# Learned estimates of DFT results for possibly hypothetical materials

[ML-r2SCAN+rVV10 with HSE06 band edges] rhombohedral CaCN₂(011̄2)/foordite SnNb₂O₆(111̄): VBM of CaCN₂ relative to SnNb₂O₆ = 0.1 eV
[ML-r2SCAN+rVV10 with HSE06 band edges] Fm-3m LaN(100) on R-3c LaAlO3(01-12): VBM of LaN relative to LaAlO₃ = 2.2 eV